Estimates, from a fitted model

For each compound: ML-estimated volume per atom [Å³]; ML-estimated Debye temperature Θ_D [K]; ML-estimated elastic modulus [GPa]; ML-estimated coefficient of linear thermal expansion [10⁻⁶/K]; ML-estimated bulk modulus [GPa]
Ag2SrSnS4 (I-42m, tetragonal) = 24 195 40 14.6 41
K2SrNb2O7 (I4/mmm, tetragonal) = 14.5 448 140 13.3 90
Ti5Au3C = 15.3 312 190 10.7 180
RbSr2 = 64 104 7.2 38.5 7.1
Li2SnV4O12 = 13.0 408 76 9.3 56
KHC4Br2O4 = 16.4 196 16 33.2 11
ZnFe2Si = 11.9 514 230 12.8 170
LaH8C2V2Sb6 = 16.8 218 44 17.4 33